{"compound": "TaGaSn2", "space_group": "Pmc2_1, #26", "method": "ML-r2SCAN+rVV10", "formation energy [eV atom⁻¹]": 0.0}